formula, method, remark, static dielectric constant
amorphous Hf81Sc14Y5 oxide, ML-r2SCAN, a learned potential made the glass, 19.4
"amorphous In–Te–Se (35 at.% In, 5 at.% Te and 60 at.% Se)", ML-r2SCAN, a learned potential made the glass, 19.3
amorphous Zr45Ni30Al25 oxide, ML-r2SCAN, a learned potential made the glass, 17.3
"amorphous Si₀.₂₈₂C₀.₇₁₈:H (61 at.% H, mass density 2.515 g cm⁻³)", ML-r2SCAN, a learned potential made the glass, 6.63